formula  space group  theory  predicted band-gap energy [eV]
RhZn2Sn  P42/mnm  ML-r2SCAN+rVV10  0.00